Estimates, from a fitted model

For each compound: ML-estimated heat conductivity [W/(cm K)]; ML-estimated bulk modulus B [GPa]; ML-estimated Young modulus [GPa]; ML-estimated volume per atom [Å³ per atom]
DyLaO₃ (dysprosium lanthanum oxide) | 0.0230 145 179 15.3
Tl₃SbSe₃ | 0.00318 19.2 17.3 30
SrTm₂Se₄ (strontium thulium selenide) | 0.0171 59 75 27
Ho₀.₉₇Sc₀.₀₃PO₄ | 0.076 154 171 11.9
Hf₅RuSb₃ (hafnium ruthenium antimonide) | 0.064 132 163 21
Sr₃Dy₂As₄S₁₆ [No. 60] | 0.0098 35.7 44.5 24
CrSbS₄ | 0.0243 37.0 59 20
Al0.4B0.6N | 0.400 261 468 8.2